LuV3 (space group Pm-3m, No. 221); ML-r2SCAN; N(EF): 0.88 per eV per atom
RuIr3Ni2 (space group C2/m); ML-r2SCAN; 633 nm reflectance: 77.0 %
RhSeI (space group R3m); ML-r2SCAN+rVV10; predicted direct-gap volume deformation potential aV: 0.59 eV
a-B0.83N0.17 (2.488 g/cc); ML-r2SCAN+rVV10 (remark: a learned potential made the glass; the potential biases the coordination); mean coordination: 5.0